Surrogate-model predictions

At the ML-predicted HSE06 level, interstitial Be as a nearest neighbour of an empty N lattice site in orthorhombic Si2N2O shows a binding energy for E_F pinned at mid-gap of 4 eV. According to estimated HSE06, one Br atom in place of a host N atom and one Te atom in place of a host N atom on neighbouring sites in wurtzite GaN has a binding energy (attraction positive) for Br_N(0) + Te_N(+1) → Br_N–Te_N(+1) of 0.13 eV. At the surrogate HSE06 level, Sc substituting for Sr beside Ga in place of one Sr atom in antiferrodistortive SrTiO3 shows a binding energy (positive if they attract) (Ga_Sr(+1) + Sc_Sr(+1) → Ga_Sr–Sc_Sr(+2)) of 0.03 eV. According to ML-estimated HSE06, Ag on C's site next to interstitial C in C in Fd-3m has a Fermi-level-dependent binding energy at the conduction band's bottom of 1.51 eV.